Machine-learning estimates, not calculations

A single P atom replacing Hf next to the F interstitial in monoclinic HfO2 was studied in ML-HSE06 (remark: shallow levels aren't counted), where its transition level above valence band (+1/0) equals 0.94 eV.